crystal & space group & case & functional & remark & result \\
\hline
amorphous Ga2Ge2O7/4H-SiC interface & - & - & ML-r2SCAN with hybrid band edges & a learned potential made the glass; this method failed a lab check & CBO (barrier for electrons) -0.53 eV \\
Hf15TaO32 & P1 & neutral O vacancy, O-rich & ML-r²SCAN & - & defect formation enthalpy ΔHf 6.02 eV \\
TiTaInC & P-6m2 & - & ML-r²SCAN & - & formation enthalpy -0.65 eV atom⁻¹ \\
NiIrPt & P4mm & - & ML-r²SCAN & - & formation enthalpy -0.01 eV atom⁻¹ \\